Learned estimates of DFT results for possibly hypothetical materials (not first-principles results):

Within ML-r²SCAN with hybrid band edges, an a-Ta₀.₈P₀.₂O₀.₉₁Ge₀.₃₉/1L WSe₂ stack (remark: a learned potential made the glass; this method failed a lab check) is found to have an electron tunneling barrier of 0.48 eV.
Within ML-r²SCAN, melt-quenched amorphous SiNaTaOx (Si:Na:Ta = 84:10:6) (remark: a learned potential made the glass) is found to have a static relative permittivity of 4.80.
a (0 1 1̄)-oriented KRbSrMgAs₂O₈ surface in #2 (from the bulk band edges) was studied in ML-r²SCAN, where its VBM depth below vacuum equals 6.32 eV.
Within ML-r²SCAN, a (1 0 3)-oriented Li₂TlGaO₄ surface in #121 is found to have a γ_surf of 1.10 J/m2.
Y₃Sc₂Sb₃ in #193 was studied in ML-r²SCAN, where its estimated electronic band gap equals 0.00 eV.
Within ML-r²SCAN+rVV10, 4H SiC(10-10) on R-3c Ga2O3(01-12), fit 2 (remark: this method failed a lab check) is found to have a work of separation per unit area of 2.40 J/m2.
Within ML-r²SCAN+rVV10 with HSE06 band edges, ZnSe (100) (F4̄3m)/AgIn₅Se₈ (001) (P4̄2m) is found to have an Ev(film) - Ev(substrate) of 1.09 eV.
Within ML-r²SCAN+rVV10, Bi₃NbO₅Cl₄ in #1 is found to have an estimated electronic band gap of 2.50 eV.
Within ML-r²SCAN+U+rVV10, a (0 1 1)-oriented Cu₂Sc₂O₅ surface in #33 is found to have a VBM depth below vacuum of 5.14 eV.
melt-quenched amorphous Ge–Sb–S (19 at.% Ge, 11 at.% Sb and 70 at.% S) was studied in ML-r²SCAN+D3 (remark: a learned potential made the glass), where its formation energy equals -0.21 eV/atom.
Within ML-r²SCAN+D3, amorphous Si22S3Sb75 (remark: a learned potential made the glass) is found to have an estimated band gap excluding tail states of 1.09 eV.
melt-quenched amorphous Si–As–Te (9 at.% Si, 12 at.% As and 79 at.% Te) was studied in an ML model of a learned potential, where its mass density (ρ) equals 5.32 g cm⁻³.
Within ML-HSE06, Sb-site As (AsSb) in ZrRhSb in #216 (remark: further charges may be stable) is found to have a (0/-1) charge transition level above the VBM of 1.65 eV.
amorphous Si98Y2 oxynitride with 50% N was studied in ML-r²SCAN (remark: a learned potential made the glass), where its static relative permittivity equals 6.45.
U₂NbVNi₂O₁₂ in #88 was studied in ML-HSE06, where its ion-clamped dielectric constant equals 5.23.
Within ML-r²SCAN+rVV10 with HSE06 band edges, C2/m Nb2Se(001) on Pna21 MgSiN2(010) (remark: this method failed a lab check) is found to have an electron injection barrier of 2.85 eV.
Within ML-r²SCAN0, Nd₇WSi₈O₂₈ in #1 (remark: 4f levels left out) is found to have an estimated electronic band gap of 4.39 eV.
Sr₉La₂NdH₂₇ in #199 was studied in ML-r²SCAN (remark: 4f levels left out), where its estimated electronic band gap equals 2.89 eV.
Within ML-r²SCAN, melt-quenched amorphous Zn₀.₄₄Sn₀.₃₇Mg₀.₁₉Ox (remark: a learned potential made the glass) is found to have a static relative permittivity of 13.8.
the Sn impurity in Ag at T = 750 K was studied in ML-r²SCAN, where its free energy of solute segregation to grain boundaries equals -0.13 eV.
Within ML-r²SCAN+rVV10, Ba2Ag2US5 in C2/m (remark: without LO-TO splitting) is found to have a highest optical phonon frequency at Γ of 313 cm-1.
Within ML-r²SCAN, a HfGe₂ contact on InGaP₂ (001) is found to have an interface energy of -0.06 J/m2.
Within ML-r²SCAN+rVV10, BiGeSe₄ in #15 is found to have an estimated electronic band gap of 0.84 eV.
The (100) surface of Sr2Cu2HfS5 in C2/m was studied in ML-r²SCAN, where its VBM depth below vacuum equals 4.61 eV.
Within ML-HSE06, melt-quenched amorphous Ga–Ge–Si–Te (25 at.% Ga, 14 at.% Ge, 28 at.% Si and 33 at.% Te) (remark: a learned potential made the glass) is found to have an estimated band gap excluding tail states of 1.64 eV.
Ba₂Ir₂In in #12 was studied in ML-r²SCAN, where its unscreened plasma frequency equals 2.35 eV.
A neutral vacancy on the Ti sublattice (VTi) in Ti₂Cu in #139 (Ti-rich) was studied in ML-r²SCAN, where its defect formation enthalpy ΔHf equals 2.65 eV.
amorphous Hf88Sr12 oxynitride with 50% N was studied in ML-r²SCAN (remark: a learned potential made the glass), where its static relative permittivity equals 22.5.
Within ML-HSE06, UO2(SeO3) in C2/c is found to have an ion-clamped dielectric constant of 3.49.
melt-quenched amorphous tellurium hafnium oxide (Hf/(Te+Hf) = 0.13) was studied in ML-r²SCAN (remark: a learned potential made the glass), where its static relative permittivity equals 20.8.
ordered MgAs₀.₅P₀.₅ in #19 (at 300 K) was studied in ML-r²SCAN, where its κ_lat without phonon-isotope scattering equals 3.6 W m⁻¹ K⁻¹.
the Ti₂AlN (0001) (P6₃/mmc)/NaErS₂ (0001) (R3̄m) interface was studied in ML-r²SCAN+rVV10 (remark: this method failed a lab check), where its work of separation per unit area equals 0.39 J/m2.